Estimates for ideal, clean interfaces

P-4m2 InGaAs2(100) [zincblende (110)] on P63/mmc InGaO3(0001) by ML-r²SCAN+rVV10 → work of separation (WoS) 1.3 J m⁻²
Fd-3m HfW2(111)/Pm-3m SrTiO3(100) by ML-r²SCAN+rVV10 (remark: this method failed a lab check: work of separation) → work of separation (WoS) 2.8 J m⁻²
I-43d Y2C3(100)/Fd-3m ZnAl2O4(100) by ML-r²SCAN+rVV10 (remark: this method failed a lab check: work of separation) → work of separation (WoS) 2.8 J m⁻²
Fm-3m ZrN(100) on Fm-3m GeTe(100) by ML-r²SCAN+rVV10 (remark: this method failed a lab check: work of separation) → work of separation (WoS) 1.1 J m⁻²